Surrogate-model predictions

When the I_O-In_Zr complex in ZrSiO4 (space group I41/amd) is calculated with ML-HSE06 (remark: shallow levels aren't counted), the E_C − ε(+1/0) is 5.57 eV. When Na on Al's site next to Si on N's site in w-AlN is calculated with surrogate HSE06 (remark: shallow levels aren't counted), the transition level below conduction band (-1/-2) is 2.15 eV.